Formula, Symmetry, Functional, ε_2 at 633 nm
YTa2GaW2C, Immm, ML-DFT-r2SCAN, 22.3
La16Y8Al32Ga21Fe3, Amm2, ML-DFT-r2SCAN, 25.6
Nb12WC13, R-3, ML-DFT-r2SCAN, 14.8
MgAg4Ga4, C2/m, ML-DFT-r2SCAN, 20.3